Estimates, from a fitted model

ML-estimated thermal conductivity [W/mK]
La0.2Tl1.8O3: 2.02
La5Al2Sb6 [Pbam]: 1.39
AlPb3Se4Cl: 0.50
Tl2GeS3: 0.56
MnGa3H3O7: 3.80
KSrI3: 0.66
Ti2NdAgO6 [Pm-3m]: 1.86
Cs2Sn0.9Te0.1Cl6: 0.68
RbNa5Te3: 1.59
TlI4B: 0.497
iron(III) iodide: 1.11
CsYZnS3: 1.31
Hg0.4Mg0.6Se: 0.92
Co8Sn3Ge: 11.7
CaEu2Sb2: 1.70
NaH5N2 [Pm]: 3.06
CdBr5C2Cl: 0.77
KNbS6: 1.43
Yb2Ge1.4Si0.6O7: 3.87
Y6RhC2: 2.52
Al0.13Ga0.87N [P6_3mc]: 28.4
Cu1.65Pd0.35: 224
Cd0.74TeZn0.26: 2.62
CrSn0.06Ge1.94: 3.13
AlFPbS3Sr: 0.94
BaIrSe3: 1.10
Na6PClO5: 1.89
TaMo: 114
YAuSb: 1.95
Te(IO3)4: 1.52
TiGd2GeO7: 1.77
InAg3Te2S: 0.250